TaMn2Co5Si4Ir2 in R3m; ML-r2SCAN; bulk modulus under hydrostatic loading: 232 GPa
Ba4Y2Sc7O15 in Cmmm; ML-r2SCAN; bulk modulus under hydrostatic loading: 127 GPa
Mg15Zn2CdSb12 in P-3; ML-r2SCAN; bulk modulus under hydrostatic loading: 47 GPa
Zn2ScNbO6 in R3; ML-r²SCAN+U; bulk modulus under hydrostatic loading: 177 GPa
ZrTa4B6 in Cmmm; ML-r2SCAN; bulk modulus under hydrostatic loading: 287 GPa
Sc3Fe3Cu6Bi2Au10S20 in I-4; ML-r2SCAN; bulk modulus under hydrostatic loading: 68 GPa
Pr7B2Se2 in Imm2; ML-r2SCAN; bulk modulus under hydrostatic loading: 51 GPa
ordered ZrSb0.5P0.5 in P3m1; ML-r²SCAN+rVV10; bulk modulus under hydrostatic loading: 119 GPa
ScCo3In8 in Cm; ML-r2SCAN; bulk modulus under hydrostatic loading: 69 GPa
VRhIrPt in Pmmn; ML-r2SCAN; bulk modulus under hydrostatic loading: 302 GPa
La3CaN in Cmcm; ML-r2SCAN; bulk modulus under hydrostatic loading: 32 GPa
TlMnF6 in P-1; ML-r2SCAN; bulk modulus under hydrostatic loading: 26 GPa
KCrSnS4 in Pm; ML-r2SCAN; bulk modulus under hydrostatic loading: 32 GPa
Ta4SiSnIr3W3 in Amm2; ML-r2SCAN; bulk modulus under hydrostatic loading: 269 GPa
Hf2MgInGa2Sn2 in P-3m1; ML-r2SCAN; bulk modulus under hydrostatic loading: 78 GPa
Li2BeO2 in P21/c; ML-r2SCAN; bulk modulus under hydrostatic loading: 92 GPa
MgTaN2 in P63/mmc; ML-r2SCAN; bulk modulus under hydrostatic loading: 251 GPa
Hf2Ir6Sn in C2/m; ML-r2SCAN; bulk modulus under hydrostatic loading: 263 GPa
Ca5Se4S in I4/mmm; ML-r²SCAN+rVV10; bulk modulus under hydrostatic loading: 56 GPa
ScTlTeO6 in P-31c; ML-r2SCAN; bulk modulus under hydrostatic loading: 139 GPa
TiAlSi in Fdd2; ML-r2SCAN; bulk modulus under hydrostatic loading: 130 GPa
BaSrSnMoO6 in P42/mnm; ML-r²SCAN+U; bulk modulus under hydrostatic loading: 167 GPa
Zr3B3MnGa2 in P-62m; ML-r2SCAN; bulk modulus under hydrostatic loading: 154 GPa
MoNi2Cu in P4/mmm; ML-r2SCAN; bulk modulus under hydrostatic loading: 223 GPa
V4NiPt5 in P4/mmm; ML-r2SCAN; bulk modulus under hydrostatic loading: 227 GPa
Ca12UFe8Te3O36 in P2; ML-r²SCAN+U; bulk modulus under hydrostatic loading: 152 GPa
MgCo4Al8 in I4/mmm; ML-r2SCAN; bulk modulus under hydrostatic loading: 131 GPa
SrZr2Zn3 in P4/mmm; ML-r2SCAN; bulk modulus under hydrostatic loading: 70 GPa
Ba4Ca6Y9Mn10Cu6 in Cc; ML-r2SCAN; bulk modulus under hydrostatic loading: 34 GPa
Hf6Sc10Zn2GaPt2 in R-3m; ML-r2SCAN; bulk modulus under hydrostatic loading: 91 GPa
Li3Tl in Fm-3m; ML-r2SCAN; bulk modulus under hydrostatic loading: 27 GPa
Y6Ge2RuTe14 in P3; ML-r2SCAN; bulk modulus under hydrostatic loading: 38 GPa